Estimates for ideal, clean interfaces

With ML-predicted r²SCAN+rVV10, we obtain for Ba(110) on SiC(110) (zinc blende structure) (remark: this method failed its lab check) an interfacial work of separation of 2 J/m2.